compound	space group	system	functional	result
orthorhombic Sr3AsGe2	Pnma	strontium vacancy hopping, path: the easiest	ML-r2SCAN on a learned potential's paths	migration barrier 0.8 eV
trigonal Ti6Hf3AgP18	P-3m1	(0001) face	ML-DFT-r2SCAN	work function 4.6 eV
K6TeOs2Rh6O18	P-1	-	ML-DFT-r2SCAN	electron effective mass 11 electron masses
tetragonal Ga2BeNi2	P4/mmm	(110) face	ML-RPBE	adsorption energy of O by RPBE -0.4 eV